All results below come from a machine-learned surrogate that estimates what the named method would give; none is a calculation or measurement. Some random noise has been added.

The short answer is that the surrogate DFT (r2SCAN) segregation energy (energy change on moving the dopant from inside the semiconductor to its most stable interface site) for the Al-on-Si substitution at the interface of Si(111) with an overlayer of W$_{5}$Si$_{3}$ (W5Si3 type) (remark: an idealized interface) is -1.3 eV.
Within surrogate DFT (r2SCAN), the dopant segregation energy (positive if the dopant prefers the semiconductor interior to every interface site) for an interstitial Li atom at the interface between ScNiSi (relaxed from COD 1523283) and Si(111) (remark: an idealized interface) comes to about -0.13 eV.
Going by surrogate DFT (r2SCAN), the interfacial dopant segregation energy for an interstitial Ru atom located at the Si(001)/Sn$_{0.6}$Zn$_{0.4}$O$_{1.6}$ boundary (remark: an idealized interface; a learned potential made the glass) should be 0.2 eV.
Turning to an interstitial S atom at the junction of YIn$_{3}$ and Si(110) (remark: an idealized interface), the surrogate DFT (r2SCAN) segregation energy (energy change on moving the dopant from inside the semiconductor to its most stable interface site) amounts to about -3.1 eV.
The short answer is that the surrogate DFT (r2SCAN) best-site segregation energy for Zn at a site normally held by Si at the interface that SiGe(001) forms with LaSi$_{2}$ (remark: an idealized interface) is about -1.4 eV.
Entry for an interstitial vanadium atom at an interface site in the Ni$_{2}$Ga$_{3}$/Si(001) stack (remark: an idealized interface): surrogate DFT (r2SCAN) segregation energy (energy change on moving the dopant from inside the semiconductor to its most stable interface site) = -1.8 eV.
With exchange and correlation described by surrogate DFT (r2SCAN), the segregation energy (minimum dopant energy over interface sites minus its energy within the semiconductor) for Sb occupying one Ge site at the Tl/Ge(001) interface (remark: an idealized interface) is -1.3 eV.
For Se at a site normally held by Ge at the interface that Ge(110) forms with Zr$_{5}$Si$_{3}$ (Mn5Si3 type) (remark: an idealized interface), the segregation energy (energy change on moving the dopant from inside the semiconductor to its most stable interface site) at the surrogate DFT (r2SCAN) level of theory is -2.5 eV.
Based on surrogate DFT (r2SCAN), the bulk-to-interface transfer energy (dopant energy at the best interface site minus that in the semiconductor) for interstitial Na at the interface of Ge(001) with an overlayer of Lu$_{0.8}$Nb$_{0.2}$O$_{1.7}$ (remark: an idealized interface; a learned potential made the glass) is estimated at -3.18 eV.
Surrogate DFT (r2SCAN) predicts the interface segregation energy for one Al atom in place of a host Si atom at the interface of Lu on Si(111) (remark: an idealized interface) to be -1.6 eV.
Result for F at an interstitial site at the interface of Si(001) with an overlayer of Cu (fcc) (remark: an idealized interface), surrogate DFT (r2SCAN) level, segregation energy (final minus initial energy as the dopant leaves the semiconductor interior for the best interface site): about -1.4 eV.
For the C_i defect at the interface of Ba (bcc) on Si(001) (remark: an idealized interface), surrogate DFT (r2SCAN) gives the dopant segregation energy (best interface site relative to the semiconductor interior, negative if the interface is preferred) as about -3.27 eV.
For an interstitial S atom at the Os/Ge(110) interface (remark: an idealized interface), the interfacial segregation energy at the surrogate DFT (r2SCAN) level of theory is -1.7 eV.
For the bulk-to-interface transfer energy (dopant energy at the best interface site minus that in the semiconductor) for the F_i defect sitting between the NiSi$_{2}$ film and the Si(110) surface (remark: an idealized interface), the surrogate DFT (r2SCAN) value is -0.5 eV.
We report the surrogate DFT (r2SCAN) bulk-to-interface transfer energy (dopant energy at the best interface site minus that in the semiconductor) for the Nb (bcc)/Si(001) interface with Ge occupying one Si site (remark: an idealized interface) as 0.2 eV.
